Estimates, from a fitted model

CdI3Rb / ML-estimated dielectric constant / 8.6
As2BaCu2O2Sr2 / ML-estimated Debye temperature Θ_D / 240 K
Ba0.5Ca1.5YbNbCe0.018O6.04 / ML-estimated dielectric constant / 28.9
O16Sb6W2Zn / ML-estimated energy gap / 2.8 eV
Mg0.5Ni0.5O / ML-estimated high-frequency relative permittivity / 3.45
Cl5CsSi / ML-estimated mean atomic volume / 31.8 Å³
Cs3Bi1.8Dy0.2Cl9 / ML-estimated direct band gap / 3.58 eV
Al0.89B1.88Ge0.12 / ML-estimated Debye temperature Θ_D / 840 K